NiCaO2F3 [C2/c] by ML-r²SCAN and HSE06 → static k value 6.16
glassy Sb54Hf14Te32 by ML-r²SCAN+rVV10 (remark: a learned potential made the glass) → formation energy E_f -0.15 eV atom⁻¹
MgCN2 [I-42d], Mg migration by the vacancy mechanism, charge: 2, path: the easiest by ML-r²SCAN on a learned potential's paths → migration energy barrier 0.73 eV
Ni2Gd2O5 [P3m1] by ML-r²SCAN+U and HSE06 → static k value 15.0